# Surrogate-model predictions for real and hypothetical materials (not first-principles results)

We ran ML-r²SCAN on Ca5Sn2N6 (space group C2/m) and found that its average lattice thermal conductivity κ_L at room temperature without isotope scattering (Boltzmann transport equation, r2SCAN) is 2.04 W m-1 K-1. We ran ML-r²SCAN on Cu3TaO4 (space group C2/m) (T = 300 K) and found that its isotopically pure lattice thermal conductivity is 3.06 W m-1 K-1. We ran ML-r²SCAN on Ca2AgTaO6 (space group P2_1/m) (T = 300 K) and found that its isotopically pure lattice thermal conductivity is 4.1 W m-1 K-1. When LiLa2US6 (space group P21/c) is calculated with ML-r2SCAN+rVV10, the average lattice thermal conductivity κ_L at room temperature without isotope scattering (Boltzmann transport equation, r2SCAN) is 1.60 W m-1 K-1. We ran ML-r²SCAN on La2Lu2TeWO12 (space group Pbca) and found that its average lattice thermal conductivity κ_L at room temperature without isotope scattering (Boltzmann transport equation, r2SCAN) is 3.03 W m-1 K-1. We ran ML-r²SCAN on Ag2InGaO4 (space group P-3m1) and found that its average lattice thermal conductivity κ_L at room temperature without isotope scattering (Boltzmann transport equation, r2SCAN) is 13.0 W m-1 K-1. We ran ML-r2SCAN+U on Nb3V3O4F8 (space group Cc) (at 300 K) and found that its isotopically pure lattice thermal conductivity is 5.5 W m-1 K-1. When Zr2TaNbGa2O12 (space group I-4) is calculated with ML-r²SCAN, the average lattice thermal conductivity κ_L at room temperature without isotope scattering (Boltzmann transport equation, r2SCAN) is 4.5 W m-1 K-1. When GeNiTeO6 (space group P-31c) (temperature: 300) is calculated with ML-r²SCAN, the average lattice thermal conductivity κ_L at room temperature without isotope scattering (Boltzmann transport equation, r2SCAN) is 15.9 W m-1 K-1. When Cu2MgGeTe2S2 (space group C2) (T = 300 K) is calculated with ML-r²SCAN, the isotopically pure lattice thermal conductivity is 4.7 W m-1 K-1. We ran ML-r²SCAN on La5P3Se2Te (space group Pmm2) (at 300 K) and found that its isotopically pure lattice thermal conductivity is 4.3 W m-1 K-1. We ran ML-r2SCAN+rVV10 on Sn3GeSbN2 (space group C2/c) and found that its average lattice thermal conductivity κ_L at room temperature without isotope scattering (Boltzmann transport equation, r2SCAN) is 4.3 W m-1 K-1.